## NiS(11-20) (R3m)/AlP(110) (F-43m)
ML-r2SCAN+rVV10 with HSE06 band edges results
remark: this method failed a lab check
electron barrier: 0.88 eV

## Ba2CuGaS4 [P2_1/m, monoclinic], temperature: 300
ML-DFT-r2SCAN results
mean lattice thermal conductivity with one isotope of each element at 300 K by the Boltzmann equation in r2SCAN: 0.83 W/(m K)